The numbers that follow are not calculations or measurements: all are machine-learned estimates of what the specified method would give. Some random noise has been added.

Here the binding energy of the added interstitial for the Cu interstitial held at a vacancy decorated with one P on adjacent substitutional sites in diamond cubic Si (Fd-3m, cubic) (remark: all defects neutral) is given by ML-predicted hybrid DFT (HSE06) as 4.3 eV.
The value we adopt for the ML-predicted hybrid DFT (HSE06) binding energy (positive if they attract) (between neutral defects) of a pair made of beryllium on a lattice site and a tantalum interstitial defect in Si-I is 2.4 eV.
At the ML-predicted hybrid DFT (HSE06) level, the binding energy (positive if they attract) (between neutral defects) for a complex of substitutional chlorine and substitutional sulfur in silicon-I is 2.63 eV.
Question: For the vacancy-dopant cluster Sn3V in diamond cubic silicon (#227), what is the total binding energy (neutral cluster relative to all its separate neutral parts, positive if bound) in ML-predicted hybrid DFT (HSE06)? Answer: 2.1 eV.
Going by ML-predicted hybrid DFT (HSE06), the association energy for neutral pair from neutral constituents (energy released on pairing) for substitutional S paired with Ta at an interstitial site in germanium should be about 1.82 eV.
At the ML-predicted hybrid DFT (HSE06) level, the stepwise interstitial binding energy for a single Ge2V defect in diamond cubic Si (Fd-3m, cubic) after capturing the Ru interstitial (remark: all defects neutral) is 4.07 eV.
Modelling a cluster of three Sb substituted next to a vacancy in elemental silicon with ML-predicted hybrid DFT (HSE06), one finds that the total complex binding energy (summed formation energies of the neutral constituents minus that of the neutral cluster) is 4.2 eV.
In this work, the binding energy E_b for neutral defects (energy released on pairing) for the Na(Ge)–S(Ge) complex in Ge (germanium) at the ML-predicted hybrid DFT (HSE06) level is about 2.9 eV.
The ML-predicted hybrid DFT (HSE06) result for the pairing energy for neutral pair from neutral constituents (positive if bound) of interstitial Co next to interstitial O in zinc-blende SiGe (F-43m, an ordered alloy) is 0.84 eV.
